Properties predicted by machine learning for real and hypothetical materials.

With ML-r2SCAN, we obtain for Ag2InGa2 in P63/mmc a B0 of 71 GPa.
With ML-r²SCAN+rVV10, we obtain for Bi2ZrO4Se in Pbcn a B0 of 102 GPa.